Approximate values: calculated results with some random noise added.

Density functional theory with approximate r²SCAN (Ansatz, on VASP's structure) puts the segregation energy relative to the bulk for S for Si in plane 2 (site 4, with 1 Co and 4 Si as neighbours) at a contact of amorphous Co0.50Si0.50 on Si, sample 2 at -1.7 eV.
For the (0/+2) defect level above the top of the valence band of Cl on O's site next to Mg on Al's site in α-Al2O3 (R-3c), approximate DFT-r2SCAN yields -0.07 eV.
This section concerns Pd migration by the vacancy mechanism in Co (P63/mmc, hcp, on Co's site, paired with a vacancy of Co), whose diffusivity activation energy EA in approximate DFT-r2SCAN is 2.69 eV.
In this work, the migration barrier for 3D percolation for the Mg–vacancy pair moving on the Ga sublattice in GaP (gallium monophosphide) (q=-4) (remark: The guest and the vacancy have formal charges of one sign, so they may repel, and be kept together only by the definition; In r2SCAN a form with the empty site further from the guest, or the host further rearranged, lies up to 0.3 eV below the lowest compact form; The r2SCAN search in 216 sites also met a path whose top is at only about 1.8 eV) at the approximate DFT-HSE06 level is 1.8 eV.
For interstitial O next to interstitial O in alpha-quartz SiO2 (P3221), approximate DFT-r2SCAN gives the association energy for O_i^{×} + O_i^{•} -> (O_i-O_i)^{•} (positive means attraction) as about 1.9 eV.
The approximate r²SCAN (VASP, unrelaxed) prediction for the shift in the Schottky barrier for electrons of S for Si in plane 1 (site 7, with 4 Ti and 3 Si as neighbours) at a contact of amorphous Ti0.50Si0.50 on Si, wide sample 2 is about 0.0 eV.
Estimated segregation energy E_seg from the GaAs interior for P in place of As at the interface of In0.25Ga0.75As on GaAs(001) (1.56×10¹⁴ per cm²) (approximate DFT-HSE06): about 0.0 eV.
If you need the association energy for neutral defects (positive means attraction) for a complex of C incorporated on the O sublattice and F incorporated on the O sublattice (CO–FO) in polar orthorhombic hafnium(IV) oxide (Pca21, no. 29), approximate DFT-HSE06 gives 3.2 eV.
[approximate r²SCAN (VASP, on a learned potential's structure, cutoff ev: 450, mesh ang: 24)] The grain boundary segregation energy per defect for the Ir Σ5(310) GB with interstitial S (site 1) and N substituting for Ir at the large-volume site in the 2× supercell is -2.0 eV.
